Estimates for ideal, clean interfaces

ML-predicted r²SCAN+rVV10 gives RuO2(101) [P42/mnm] covered by SrNbO3(010) [Pnma] a work of separation of 2.99 J m⁻².

ML-predicted r²SCAN+rVV10 gives K2PdCl6(110) [Fm-3m] covered by Mo(110) [Im-3m] (remark: this method failed a lab check: work of separation) a work of separation of 2.15 J m⁻².